monoclinic Sc₇CrB₁₀S₃ in C2/m by ML-r2SCAN meta-GGA -> DOS at EF 0.235 per eV per atom
triclinic MgTaMn(PO₄)₂F₂ in P1̄ by ML-r2SCAN+U -> speed of sound (transverse waves) 3.27 km s⁻¹
Ca2InRuO6 in P21/c by ML-r2SCAN meta-GGA -> constant-volume specific heat (Cv, 298 K) 0.504 kJ/(kg K)
orthorhombic NaMnO₄ in Cmcm, T/K = 300 by ML-r2SCAN meta-GGA -> percentage of κ_lat carried by phonon coherences 21.0
monoclinic Ca₂V₅O₈(AsO₄)₄ in Cm by ML-r2SCAN+U shifted to the HSE06 gap -> photon energy at which the direct absorption coefficient reaches 1 μm⁻¹ 2.58 eV
triclinic CePtO₄ in P1 by ML-r2SCAN+rVV10 -> average volume per atom 12.5 A^3/atom
CaCeReH6 in F-43m by ML-r2SCAN meta-GGA -> average volume per atom 10.8 A^3/atom
triclinic C₆H₈N₁₀O₁₀ in P1̄, Va_H× defect by ML-r2SCAN meta-GGA -> ΔM_tot per vacancy 0.977 μ_B
monoclinic Al₂Si₂BiSbRh₂ in P2₁/c by ML-r2SCAN+rVV10 -> reflectivity at 550 nm 49.7 %
tetragonal Ti₄CuGe₃ in I4/mcm by ML-r2SCAN meta-GGA -> net magnetization 0.001 μB per atom
Gd3ThZn3GaPd4 in P-6m2 by ML-r2SCAN meta-GGA -> magnetic energy difference ΔE = E_other − EFM (lowest-energy other order) -4 meV per magnetic atom
orthorhombic NdPtSn in Pnma by ML-r2SCAN meta-GGA -> reflectivity at 450 nm 40.4 %
monoclinic Sr₁₅Ta₂Al₄Si₆O₃₈ in C2/c by ML-HSE06 hybrid DFT -> normal-incidence reflectance below the band gap 0.081
tetragonal BaScGa in P4/nmm by ML-r2SCAN meta-GGA -> absorptive part ε2 of the complex permittivity for 633 nm light 16.9
rhombohedral GaS in R3̄m by ML-r2SCAN+rVV10 -> mean phonon frequency 221 1/cm
NbPd2Zn in P4/mmm by ML-r2SCAN meta-GGA -> elastic tensor component C11 305 GPa